# A fitted model's guesses for real and hypothetical materials

- AgInGeTe$_{4}$ in #82, 300 K: ML-r2SCAN+rVV10 median heat-carrier MFP 55 nm
- titanium molybdenum nitride Ti$_{2}$MoN in #123: ML-r2SCAN transverse acoustic velocity 3.86 km s⁻¹
- BaSi(CO3)2 in P-1: ML-HSE06 refractive index 1.615
- palladium thallium silicide Pd$_{5}$TlSi in #123: ML-r2SCAN Debye sound velocity v$_{D}$ 2.44 km s⁻¹
- CaCu4TiO(PO4)4 in P4212: ML-r2SCAN shifted to the HSE06 gap n$_{c}$(589 nm) 1.79
- potassium scandium fluoride KScF$_{3}$ in #194: ML-r2SCAN+rVV10 width of the hyperbolic frequency range 1.045 eV
- Bi2ZnZrO6 in P21/c: ML-HSE06 estimated E$_{g}$^dir 4.11 eV
- FePdBi$_{4}$ intermetallic in #11: ML-r2SCAN maximum integrated spin magnetization within an atomic sphere 2.74 Bohr magnetons
- platinum aluminum antimonide Pt$_{8}$AlSb$_{2}$ in #12: ML-r2SCAN R(650 nm) 60.8 %
- La$_{6}$Si$_{2}$AsTe$_{3}$ in #12: ML-r2SCAN+rVV10 atomic volume 32.0 Å³/atom
- Sr$_{3}$Fe$_{4}$Sn$_{3}$H$_{6}$C$_{4}$F$_{10}$ in #35: ML-r2SCAN+U and HSE06 frequency of the strongest IR mode 998 1/cm
- Ti$_{3}$SeO$_{8}$ in #166: ML-r2SCAN+SOC spin-orbit-induced spin splitting in the valence band 0.00 meV